Note: every value here is a machine-learned estimate of the named method's result; none was calculated or measured. Some random noise has been added.

For reference, the estimated HSE06 association energy (energy released on pairing, with all species neutral) for one Li atom adsorbed on the sheet directly beside an extra Mo atom on the monolayer in monolayer MoSe2 is 1.3 eV.
The short answer is that the estimated HSE06 binding energy (separated minus paired, all defects neutral) for an interstitial Ru atom as a nearest neighbour of an interstitial Ag atom in silicon is 0.5 eV.
The binding energy (cost of moving the two defects far apart, all species neutral) obtained with estimated HSE06 for one Cd atom in place of a host Si atom and In on the Si sublattice in adjacent positions in the SiGe, ordered as zinc blende (the real alloy is random) lattice is 1.07 eV.
According to estimated HSE06, the incremental binding energy (separate cluster and interstitial minus the combined complex, all neutral) for a cluster of four Zn substituted next to a vacancy in silicon with interstitial Zn attached equals 2.79 eV.
The estimated HSE06 number for the neutral-pair binding energy of the 1NN complex of a single Fe atom replacing Zn with the S monovacancy in zinc-blende ZnS is 1.2 eV.
